Approximate values: calculated results with some random noise added.

Within approximate HSE06, the E$_{m}$ (3D) for migration of the O interstitial in carbon (#227, diamond-cubic, neutral charge state) comes to 3.5 eV.
When the ferroelectric orthorhombic HfO$_{2}$(100)/tetragonal ZrO$_{2}$(001) heterojunction is treated with approximate r2SCAN+rVV10 with HSE06 band edges, the CBM of HfO$_{2}$ relative to ZrO$_{2}$ is about 0.72 eV.
Method: approximate r2SCAN+rVV10 with HSE06 band edges; property: VBM of MgSe relative to GaP; structure: the MgSe(100)/GaP(100) heterojunction; value: -0.82 eV.
For the E$_{b}$ (Fermi level at the valence band maximum, positive means attraction) of the B–P complex (B$_\text{Si}$–P$_\text{C}$) in 4H-carborundum (#186) (remark: B_Si–P_C(0) can rearrange into a lower defect), approximate HSE06 yields 1.7 eV.
Within approximate r2SCAN+rVV10 with HSE06 band edges, the barrier height Φ$_{Bp}$ for cubic TaN(100) deposited on BaMg$_{2}$As$_{2}$(10$\bar{1}$1) (remark: this method failed a lab check: a barrier's change between two metals on one substrate) comes to about 1.37 eV.
The approximate r2SCAN+rVV10 with HSE06 band edges result for the barrier height Φ$_{Bp}$ of LuPd(110) deposited on ZnGeP$_{2}$(110) (remark: this method failed a lab check: a barrier's change between two metals on one substrate) is about 0.55 eV.
Q: What is the approximate r2SCAN E$_{m}$ (3D, upper bound) for migration of the Cu interstitial in hafnium(IV) silicate (#141, zircon-type, 2+ charge state, unpaired electrons: 1)? A: 2.3 eV.
The approximate HSE06 E$_{b}$ (neutral pair from neutral constituents, positive means attraction) for the Be–Hf complex (Be$_\text{Al}$–Hf$_\text{Al}$) in 2H-aluminium nitride is about 4.98 eV.
The approximate HSE06 result for the E$_{b}$ ((H$_\text{i}$–H$_\text{i}$)′′ formed from H$_\text{i}$′ + H$_\text{i}$′, positive means attraction) of the H–H complex (H$_\text{i}$–H$_\text{i}$) in hexagonal lanthanum sesquioxide is about -0.18 eV.
